{"compound": "orthorhombic antiperovskite Sr3SiO(100) covered by monoclinic ScNbO4(110)", "method": "ML-r2SCAN+rVV10", "remark": "this method failed a lab check", "work of interfacial separation [J/m2]": 1.23}
{"compound": "amorphous silicon lanthanum oxynitride (La/(Si+La) = 0.29, N/(N+O) = 0.18)", "method": "ML-hybrid DFT (HSE06)", "remark": "a learned potential made the glass", "estimated Eg (with band tails) [eV]": 4.70}
{"compound": "lanthanum gadolinium oxide (La13Gd3O24)", "space_group": "C2", "system": "temperature: 300", "method": "ML-DFT (r2SCAN)", "directionally averaged lattice thermal conductivity κl at 300 K for a monoisotopic composition (Peierls–Boltzmann equation, r2SCAN) [W/(m·K)]": 6.1}
{"compound": "Ti2Rh6Si2O5", "space_group": "P21", "method": "ML-DFT (r2SCAN)", "modulus of rigidity [GPa]": 74}
{"compound": "tin vanadium oxide (SnV2O7)", "space_group": "C2", "method": "ML-DFT (r2SCAN)", "estimated bandgap energy [eV]": 3.02}
{"compound": "monolayer phosphorene on AuAl2(111)", "method": "ML-r2SCAN+rVV10 with HSE06 band edges", "remark": "this method failed a lab check", "barrier height ΦBn [eV]": 0.42}
{"compound": "ML WSe2 in contact with TiSe2", "method": "ML-r2SCAN+rVV10 with HSE06 band edges", "remark": "this method failed a lab check", "barrier height ΦBn [eV]": 1.80}
{"compound": "In0.0625Al0.9375Sb/Ge heterostructure on Zn0.875Cd0.125Se(001)", "method": "ML-HSE06 + SOC", "remark": "this method failed a lab check", "ΔEc (Ge relative to In0.0625Al0.9375Sb) [eV]": -0.04}